Rough figures, taken from calculations and perturbed at random

[approximate HSE06] 2H-AlN, N_i-N_i complex: energy of the -1/-2 transition below the conduction band bottom = 2.25 eV
[approximate HSE06] monoclinic HfO2, single H interstitial immediately neighbouring the Sn_Hf substitutional defect: CBM-referenced depth of ε(+1/-1) = 1.63 eV
[approximate HSE06] α-Al2O3, Hf_Al-H_i complex: charge transition level (+2/0) below the conduction band minimum = 3.6 eV
[approximate HSE06] alpha-quartz SiO2 (space group P3221), interstitial O: E_C − ε(-1/-2) = 3.47 eV